GaCo3 / ML-estimated elastic stiffness constant C11 / 184 gigapascals